Surrogate-model predictions (not calculations).

DySc12SiSn3Rh10 (010) [Pmm2] by ML-DFT-r2SCAN → work function φ 3.6 eV
Ca4Mg2Ga12Co9 (112) [P-42m] by ML-DFT-r2SCAN → work function φ 3.8 eV
ordered In0.5GaAl0.5O3 [Pbca], Ga(i) migration, ion charge: 1, path: the easiest by ML-HSE06 on a learned potential's paths → E_mig 1.0 eV
AgCuSb2S4 [P21/m], neutral Sb vacancy, Sb-rich by ML-r2SCAN+rVV10 → E_form 1.7 eV